Surrogate-model predictions

formula; symmetry; case; method; remark; result
4H-SiC; -; Cl on the C site beside a Cl atom occupying a C site; estimated HSE06; shallow levels aren't counted; -1/-2 level relative to the VBM 3.11 eV
silicon; -; interstitial Mn next to interstitial Si; surrogate HSE06; -; equilibrium binding energy at mid-gap 2.13 eV
alpha-quartz SiO2; P3221; Be_Si-Mg_Si pair; ML-estimated HSE06; -; defect-pair binding energy for Be_Si(0) + Mg_Si(0) → Be_Si–Mg_Si(0) 3 eV
AlN; -; Ti(i)^+1, wurtzite; ML-r2SCAN; -; kinetic barrier to long-range diffusion 2.12 eV
germanium; -; first-neighbour pair formed by a single In atom replacing Ge and one Mn atom in an interstitial position; ML-estimated HSE06; -; binding energy (attraction positive) for In_Ge(-1) + Mn_i(+1) → In_Ge–Mn_i(0) 0.55 eV
zinc-blende GaAs; F-43m; K_Ga-W_Ga complex; ML-estimated HSE06; shallow levels aren't counted; +1/0 thermodynamic level (from VBM) 0.64 eV
Sc2O3; Ia-3; Li_Sc with a neighbouring V_Sc, q = -5, bixbyite; estimated r2SCAN; -; migration barrier 1.92 eV
LaAlO3; R-3c; Mo interstitial in charge state +2, rhombohedral; ML-estimated r2SCAN; -; long-range migration barrier 1.61 eV
InGaZnO4; P2/m; Ag_In-Be_In pair, an ordered alloy; ML-HSE06; shallow levels aren't counted; energy of the -1/-2 transition above the valence band top 1.39 eV
BN; F-43m; Zn on B's site next to interstitial vanadium (V, which isn't a vacancy); ML-HSE06; -; binding energy (positive if they attract) (between neutral defects) 5.23 eV
monoclinic ZrO2; P21/c; Ge on the Zr sublattice and a single Ba atom replacing Zr on neighbouring sites; ML-HSE06; -; charge-conserving binding energy for Ba_Zr(-2) + Ge_Zr(0) → Ba_Zr–Ge_Zr(-2) 0.92 eV
Y2O3; Ia-3; P_int [-1], bixbyite; ML-estimated r2SCAN; -; diffusion barrier 1.43 eV
wurtzite BeO; -; In on the Be sublattice and a single C atom replacing O on neighbouring sites; estimated HSE06; -; binding energy associated with C_O(+4) + In_Be(+1) → C_O–In_Be(+5) -1.53 eV
zinc-blende ZnS; -; substitutional Sn on the Zn sublattice diffusing with a Zn vacancy [-2]; surrogate r2SCAN; -; diffusion barrier 1.64 eV
alpha-Al2O3; R-3c; nearest-neighbor pair of an extra, interstitial N atom and K replacing an Al atom; surrogate HSE06; -; fixed-charge binding energy (q = 0) 2.42 eV
MgO; -; interstitial Pd atoms with charge +1, rock-salt; surrogate HSE06; -; long-range migration barrier 0.49 eV
AlAs; -; +2 state of mobile interstitial Be, zinc-blende; ML-estimated r2SCAN; -; migration enthalpy 0.47 eV
HfSiO4; I41/amd; Ni on Si's site next to Zr on Hf's site; ML-HSE06; shallow levels aren't counted; transition level for +2/+1 relative to the VBM 0.41 eV
HfO2; Pca21; interstitial H next to interstitial vanadium (V, which isn't a vacancy); estimated HSE06 hybrid DFT; -; association energy (neutral pair from neutral constituents, positive = bound) 2.31 eV
2H-WSe2; -; nearest-neighbor pair of a Se vacancy and a Mg_W substitution; ML-estimated HSE06; -; binding energy for Mg_W(0) + v_Se(0) → Mg_W–v_Se(0) 1.43 eV
SnO; P4/nmm; migration of interstitial Fe, tetragonal, charge +2; ML-predicted r2SCAN; -; migration enthalpy 0.62 eV
zinc-blende SiGe; F-43m; N on Ge's site next to interstitial K, an ordered alloy; estimated HSE06; -; binding energy associated with N_Ge(-1) + K_i(+1) → N_Ge–K_i(0) 1.01 eV
hexagonal GaN; -; Li_i defect paired with a single Si atom replacing Ga at nearest-neighbour distance; ML-estimated HSE06; -; binding energy associated with Si_Ga(+1) + Li_i(+1) → Si_Ga–Li_i(+2) -0.5 eV
wurtzite ZnO; P63mc; complex of a Be_Zn substitution and an extra, interstitial zinc atom; surrogate HSE06; -; binding energy (positive if they attract) (Be_Zn(0) + Zn_i(+2) → Be_Zn–Zn_i(+2)) 0.86 eV
zircon, ZrSiO4; -; Mo on Si's site next to N on O's site; ML-estimated HSE06; -; binding energy for Mo_Si(0) + N_O(-1) → Mo_Si–N_O(-1) 0.31 eV
garnet Y3Al5O12; -; W(i) [+1]; ML-estimated r2SCAN; -; energy barrier for diffusion (excluding formation) 1.2 eV
beta-Si3N4; -; complex of Sn on the Si site and a H interstitial; surrogate HSE06; -; binding energy with pair and constituents neutral 0.37 eV
molybdenite (MoS2); P63/mmc; tantalum atom occupying a molybdenum site beside potassium replacing a molybdenum atom; ML-predicted HSE06; -; binding energy of the pair in charge state -2 -0.1 eV
diamond; -; diffusing As interstitials with charge -1; ML-estimated r2SCAN; -; long-range migration barrier 5.13 eV
zinc-blende ZnSe; -; +1 state of Pd_i; ML-estimated r2SCAN; -; kinetic barrier to long-range diffusion 0.26 eV
β-Ga2O3; -; diffusing Hf interstitials with charge +2; ML-predicted r2SCAN; -; migration barrier 1.85 eV
alpha-quartz GeO2; P3121; Ga on O's site next to interstitial Cl; ML-estimated HSE06; shallow levels aren't counted; transition level for -1/-2 relative to the VBM 4.78 eV